Estimates from a network trained on simulations.

- Hg1 K2 Se1 Te1 in P21/m, interstitial Se: ML-DFT-HSE06 (remark: further charges may be stable) transition level above valence band (0/-1) 1.26 eV